Estimated by a model fitted to DFT

With ML-estimated r²SCAN+rVV10, we obtain for Pm-3m TiIr3(100) on P42/ncm AuBr(001) (remark: this method failed a lab check: work of separation) a work per unit area to separate the interface into two free surfaces of 1.11 J/m2.
Calculations on TiO(001) on top of HfS3(001) with ML-estimated r²SCAN+rVV10 (remark: this method failed a lab check: work of separation) yield a work per unit area to separate the interface into two free surfaces of 1.98 J/m2.
With ML-estimated r²SCAN+rVV10, we obtain for YIr2(100) on top of Pd3Sn(100) a work per unit area to separate the interface into two free surfaces of 3.44 J/m2.
With ML-estimated r²SCAN+rVV10, we obtain for Ni5Ge3(110) on top of Sc3InN(100) a work per unit area to separate the interface into two free surfaces of 3.09 J/m2.
Calculations on Fm-3m SrF2(110) on Pbcn CaB2O4(001) with ML-estimated r²SCAN+rVV10 yield a work per unit area to separate the interface into two free surfaces of 0.57 J/m2.
Calculations on Ru2B3(10-10) on top of HfSiO4(100) with ML-estimated r²SCAN+rVV10 (remark: this method failed a lab check: work of separation) yield a work per unit area to separate the interface into two free surfaces of 1.04 J/m2.
Calculations on Fm-3m Mg2Si(111) on Fm-3m NaCl(100) with ML-estimated r²SCAN+rVV10 yield a work per unit area to separate the interface into two free surfaces of 0.4 J/m2.
Calculations on the Co(0001)/rutile-structured GeO2(101) interface with ML-estimated r²SCAN+rVV10 (remark: this method failed a lab check: a work of adhesion's change between two substrates) yield a reversible work per unit area to separate the interface into two free surfaces of 1.97 J/m2.
Calculations on hexagonal NbN(10-10) on top of Sr(0001) with ML-estimated r²SCAN+rVV10 yield a work per unit area to separate the interface into two free surfaces of 2.16 J/m2.
With ML-estimated r²SCAN+rVV10, we obtain for Pm-3m SmRh(100) on P3121 GeO2(01-11) (remark: this method failed a lab check: work of separation) a work per unit area to separate the interface into two free surfaces of 3.68 J/m2.
With ML-estimated r²SCAN+rVV10, we obtain for TiSe2(0001) on top of monoclinic MoO2(010) a work per unit area to separate the interface into two free surfaces of 0.3 J/m2.
With ML-estimated r²SCAN+rVV10, we obtain for Ti5Si3(0001) on top of WC(11-20) a work per unit area to separate the interface into two free surfaces of 4.2 J/m2.